Estimated by a model fitted to DFT

TaGe$_2$(0001) on a Bi$_4$Te$_3$(10$\bar{1}$4) substrate by estimated r2SCAN+rVV10 (remark: this method failed a lab check: work of separation) -> interfacial work of separation 1.24 J/m^2
RuS$_2$(100) on a t-ZrO$_2$(001) substrate by estimated r2SCAN+rVV10 -> interfacial work of separation 0.83 J/m^2
BiAlO$_3$(11$\bar{2}$0) on a GaSb(110) substrate by estimated r2SCAN+rVV10 -> interfacial work of separation 0.97 J/m^2
Ni(110) on a Ni$_3$Sn$_4$(20$\bar{1}$) substrate by estimated r2SCAN+rVV10 -> interfacial work of separation 3.21 J/m^2
P4/mmm FePt(100) on P4/mbm Nb3Si2(100) by estimated r2SCAN+rVV10 -> interfacial work of separation 4.35 J/m^2
I41md TaAs(103) on I4/mcm Fe2B(101) by estimated r2SCAN+rVV10 -> interfacial work of separation 2.54 J/m^2
6H SiC(10$\bar{1}$0) on a Cu$_2$MgSiS$_4$(010) substrate by estimated r2SCAN+rVV10 -> interfacial work of separation 1.53 J/m^2
P3121 GeO2(01-11) on F-43m BN(110) by estimated r2SCAN+rVV10 -> interfacial work of separation 1.48 J/m^2
PtIn$_2$(110) on a HfS$_2$(0001) substrate by estimated r2SCAN+rVV10 (remark: this method failed a lab check: work of separation) -> interfacial work of separation 0.53 J/m^2
R-3m PdCoO2(0001) on Im-3m Ta(110) by estimated r2SCAN+rVV10 -> interfacial work of separation 6.16 J/m^2
TmAu(111) on a Ba$_2$CaWO$_6$(110) substrate by estimated r2SCAN+rVV10 (remark: this method failed a lab check: work of separation) -> interfacial work of separation 2.13 J/m^2
ZrRh$_3$(110) on a Bi$_3$Se$_4$(0001) substrate by estimated r2SCAN+rVV10 -> interfacial work of separation 2.82 J/m^2
PrCd(111) on a SrCl$_2$(111) substrate by estimated r2SCAN+rVV10 (remark: this method failed a lab check: work of separation) -> interfacial work of separation 0.32 J/m^2
Cu$_3$TaTe$_4$(100) on an AgGaS$_2$(101) substrate by estimated r2SCAN+rVV10 -> interfacial work of separation 0.63 J/m^2
GaSb(110) on a hexagonal CdSe(11$\bar{2}$0) substrate by estimated r2SCAN+rVV10 -> interfacial work of separation 0.38 J/m^2
Rh(110) on an In$_4$Sn$_3$O$_{12}$(100) substrate by estimated r2SCAN+rVV10 (remark: this method failed a lab check: work of separation) -> interfacial work of separation 2.03 J/m^2
ε-GaSe(0001) on an Al$_2$TiO$_5$(010) substrate by estimated r2SCAN+rVV10 -> interfacial work of separation 0.31 J/m^2
HfSi$_2$(010) on a LaSn$_3$(100) substrate by estimated r2SCAN+rVV10 -> interfacial work of separation 2.48 J/m^2
Ir$_3$Ge$_7$(100) on a ZrRh$_3$(100) substrate by estimated r2SCAN+rVV10 -> interfacial work of separation 4.08 J/m^2
Co$_3$O$_4$(100) on a LiF(100) substrate by estimated r2SCAN+rVV10 -> interfacial work of separation 0.84 J/m^2
ZrRh$_3$(100) on a MgAl$_2$O$_4$(100) substrate by estimated r2SCAN+rVV10 (remark: this method failed a lab check: work of separation) -> interfacial work of separation 2.71 J/m^2
YPt$_3$(100) on an YSe(100) substrate by estimated r2SCAN+rVV10 -> interfacial work of separation 3.35 J/m^2
C2/m NbAs2(001) on P-3m1 Er2O2Se(0001) by estimated r2SCAN+rVV10 (remark: this method failed a lab check: work of separation) -> interfacial work of separation 1.7 J/m^2
C2/m Ni3Sn4(20-1) on P21/m NbSe3(001) by estimated r2SCAN+rVV10 -> interfacial work of separation 0.93 J/m^2
ZrSiO$_4$(100) with an Os(0001) overlayer by estimated r2SCAN+rVV10 (remark: this method failed a lab check: a work of adhesion's change between two substrates) -> interfacial work of separation 0.89 J/m^2
HfN(100) on a Li(100) substrate by estimated r2SCAN+rVV10 -> interfacial work of separation 1.47 J/m^2
Zr(10$\bar{1}$0) on a MgI$_2$(0001) substrate by estimated r2SCAN+rVV10 (remark: this method failed a lab check: work of separation) -> interfacial work of separation 0.55 J/m^2
Co$_2$FeGa(100) on a Cr$_3$Si(100) substrate by estimated r2SCAN+rVV10 -> interfacial work of separation 4.8 J/m^2
GeSe(001) on a BiFeO$_3$(11$\bar{2}$0) substrate by estimated r2SCAN+rVV10 -> interfacial work of separation 0.62 J/m^2
CuInSe$_2$(103) on an OsAs$_2$(010) substrate by estimated r2SCAN+rVV10 -> interfacial work of separation 1.07 J/m^2
FeCo(110) on a CuAlTe$_2$(110) substrate by estimated r2SCAN+rVV10 (remark: this method failed a lab check: work of separation) -> interfacial work of separation 1.87 J/m^2
Fddd Sc2S3(001) on Fm-3m Xe(110) by estimated r2SCAN+rVV10 -> interfacial work of separation 0.16 J/m^2